Estimates for ideal, clean interfaces

crystal, functional, remark, result
Hf3Te2(001)/LaRu2(110) interface, ML-estimated r2SCAN+rVV10, -, work of interfacial separation 1.62 J m-2
ZnTiO3(10-14)/K2Pt(110) interface, ML-estimated r2SCAN+rVV10, -, work of interfacial separation 1.03 J m-2
HfN(100)/Nb5Se4(110) interface, ML-estimated r2SCAN+rVV10, -, work of interfacial separation 1.55 J m-2
Al(111)/B-terminated W2B(001) interface, ML-estimated r2SCAN+rVV10, "this method has passed no lab check, and failed one on pairs that react", work of separation (WoS) 2.97 J m-2
TaN(10-10) [P-6m2]/As(0001) interface, ML-estimated r2SCAN+rVV10, -, work of interfacial separation 0.46 J m-2
HoHg(111)/W2C(010) interface, ML-estimated r2SCAN+rVV10, -, work of interfacial separation 3.8 J m-2
Ti2GaC(0001)/SmSI(0001) interface, ML-estimated r2SCAN+rVV10, this method failed a lab check: work of separation, work of interfacial separation 1.15 J m-2
Pm-3m YPd3(110) on Fm-3m HfN(100), ML-estimated r2SCAN+rVV10, -, work of interfacial separation 2.91 J m-2